Surrogate-model predictions

When tetragonal BaSrTi2O6(110) [perovskite (100)] deposited on tetragonal AlInAs2(001) [zincblende (100)] is calculated with estimated r2SCAN+rVV10, the work of separation is 1.25 J/m².
When Pnma ZrGe(010) on R-3m MgCN2(11-20) is calculated with estimated r2SCAN+rVV10 (remark: this method failed a lab check: work of separation), the work of separation is 1.19 J/m².
When cubic Laves phase YNi2(111) deposited on cubic PrB6(111) is calculated with estimated r2SCAN+rVV10, the work of separation is 2.64 J/m².
When orthorhombic Cu3Ge(001) deposited on hexagonal Ta2GaC(0001) is calculated with estimated r2SCAN+rVV10, the work of separation is 4.11 J/m².
When trigonal Te(10-10) deposited on tetragonal FeGa3(101) is calculated with estimated r2SCAN+rVV10, the work of separation is 1.69 J/m².
When β-Mg2Si(111) deposited on cubic ZnS(111)A is calculated with estimated r2SCAN+rVV10, the work of separation is 1.07 J/m².
When R-3c LaCuO3(01-12) on Pa-3 PtAs2(100) is calculated with estimated r2SCAN+rVV10 (remark: this method failed a lab check: work of separation), the work of separation is 2.19 J/m².
When rhombohedral RbTmS2(10-11) deposited on tetragonal SnO2(100) is calculated with estimated r2SCAN+rVV10, the work of separation is 0.67 J/m².
When L10 MnPt(001) deposited on tetragonal Fe2B(101) is calculated with estimated r2SCAN+rVV10, the work of separation is 3.66 J/m².
We ran estimated r2SCAN+rVV10 on Li(110) on top of NbSi2(11−21) (C40 structure) (remark: this method has passed no lab check, and failed one on pairs that react) and found that its work of separation is 2.16 J/m².
When monoclinic CoGe(100) deposited on rhombohedral InBO3(10-11) is calculated with estimated r2SCAN+rVV10 (remark: this method failed a lab check: work of separation), the work of separation is 1.28 J/m².
We ran estimated r2SCAN+rVV10 on cubic Fe(110) deposited on trigonal GeO2(01-11) (remark: this method failed a lab check: work of separation) and found that its work of separation is 2.32 J/m².
When orthorhombic Nb2C(100) deposited on tetragonal TiAl3(112) is calculated with estimated r2SCAN+rVV10, the work of separation is 3.25 J/m².
We ran estimated r2SCAN+rVV10 on monoclinic XeF4(10-2) deposited on cubic ZnFe2O4(110) and found that its work of separation is 1.61 J/m².
We ran estimated r2SCAN+rVV10 on P63/mmc Zn(0001) on Pm-3m TbHg(100) and found that its work of separation is 2.1 J/m².
When P63/mmc Ru(0001) on Cmmm Ta5B6(010) is calculated with estimated r2SCAN+rVV10, the work of separation is 6.61 J/m².
When cubic SrTiO3(110) deposited on tetragonal AlGaAs2(001) [zincblende (100)] is calculated with estimated r2SCAN+rVV10, the work of separation is 0.75 J/m².
When P6/mmm YGa2(10-11) on P-6m2 MoP(10-11) is calculated with estimated r2SCAN+rVV10, the work of separation is 2.66 J/m².
When La(001) on Mg-ended MgB2(0001) (aluminium diboride structure) is calculated with estimated r2SCAN+rVV10 (remark: this method has passed no lab check, and failed one on pairs that react), the work of separation is 1.6 J/m².
When orthorhombic BaH2(100) deposited on tetragonal Zn3P2(001) is calculated with estimated r2SCAN+rVV10, the work of separation is 1.03 J/m².
When tetragonal HfH2(101) deposited on tetragonal SnF4(001) is calculated with estimated r2SCAN+rVV10 (remark: this method failed a lab check: work of separation), the work of separation is 2.15 J/m².
When B2 VTc(110) deposited on cubic FeCo(110) is calculated with estimated r2SCAN+rVV10, the work of separation is 5.12 J/m².
When NaCl-type ErAs(100) deposited on η′-Cu6Sn5(100) is calculated with estimated r2SCAN+rVV10, the work of separation is 1.19 J/m².
When cubic Co2MnSi(211) deposited on orthorhombic Ag3Sn(021) is calculated with estimated r2SCAN+rVV10, the work of separation is 2.51 J/m².